Machine-learning estimates, not calculations

Task: estimate the estimated r²SCAN+rVV10 result for Pnma Nb2C(100) on Pa-3 PdAs2(100).
Answer: work of separation 3.04 J/m²

Task: estimate the estimated r²SCAN+rVV10 result for MgTiO3(10−14) (ilmenite type) with an Y(0001) overlayer (remark: this method failed a lab check: a work of adhesion's change between two substrates).
Answer: work of separation 1.93 J/m²

Task: estimate the estimated r²SCAN+rVV10 result for Nb3Si(100) with a Pb(110) overlayer.
Answer: work of separation 2.26 J/m²

Q: What does estimated r²SCAN+rVV10 give for BaWO4(001) (scheelite type) with a Nb(110) overlayer (remark: this method failed a lab check: a work of adhesion's change between two substrates)?
A: The work of separation is 1.47 J/m².

Q: What does estimated r²SCAN+rVV10 give for Mo(111) with a HfTe5(010) overlayer?
A: The work of separation is 2.07 J/m².

Q: What does estimated r²SCAN+rVV10 give for Fe(110) with a Ti2O(01-11) overlayer?
A: The work of separation is 4.16 J/m².

Q: What does estimated r²SCAN+rVV10 give for P-3m1 CaZn2P2(10-11) on P4mm PbTiO3(100)?
A: The work of separation is 1.21 J/m².

Q: What does estimated r²SCAN+rVV10 give for Pnma Ru2Si(001) on Pm-3n Nb3Sn(100)?
A: The work of separation is 4.56 J/m².

Task: estimate the estimated r²SCAN+rVV10 result for Fm-3m BaO(100) on Pm-3m CsCl(110).
Answer: work of separation 0.41 J/m²

Q: What does estimated r²SCAN+rVV10 give for RbCl(100) with an Ar(100) overlayer?
A: The work of separation is 0.05 J/m².

Task: estimate the estimated r²SCAN+rVV10 result for SrMg2Bi2(0001) with a MoSi2(101) overlayer (remark: this method failed a lab check: work of separation).
Answer: work of separation 1.41 J/m²

Q: What does estimated r²SCAN+rVV10 give for HoHg(111) with a PtTe2(0001) overlayer?
A: The work of separation is 1.95 J/m².